Estimates for ideal, clean interfaces

{"formula": "film of tetragonal V8N (100) on tetragonal PbClF (001)", "xc": "ML-r²SCAN+rVV10", "remark": "this method failed a lab check: work of separation", "interfacial work of separation [J m-2]": 1.62}
{"formula": "film of hexagonal Ho (0001) on cubic HfRu (110)", "xc": "ML-r²SCAN+rVV10", "interfacial work of separation [J m-2]": 3.36}
{"formula": "C2/m Pt3Si(11-1) on Fm-3m Co2FeAl(110)", "xc": "ML-r²SCAN+rVV10", "interfacial work of separation [J m-2]": 3.99}
{"formula": "film of cubic Ti3InN (100) on cubic ZnTe (110)", "xc": "ML-r²SCAN+rVV10", "remark": "this method failed a lab check: work of separation", "interfacial work of separation [J m-2]": 1.5}
{"formula": "film of tetragonal CuAl2 (211) on rhombohedral KSmS2 (10-14)", "xc": "ML-r²SCAN+rVV10", "remark": "this method failed a lab check: work of separation", "interfacial work of separation [J m-2]": 0.9}
{"formula": "film of orthorhombic Pd3S (001) on tetragonal Pd4Se (001)", "xc": "ML-r²SCAN+rVV10", "interfacial work of separation [J m-2]": 2.86}
{"formula": "film of monoclinic Pt3Si (10-1) on cubic Mg2GeO4 (110)", "xc": "ML-r²SCAN+rVV10", "remark": "this method failed a lab check: work of separation", "interfacial work of separation [J m-2]": 2.03}
{"formula": "film of orthorhombic Ni2Si (101) on rhombohedral TlSbTe2 (0001)", "xc": "ML-r²SCAN+rVV10", "remark": "this method failed a lab check: work of separation", "interfacial work of separation [J m-2]": 0.86}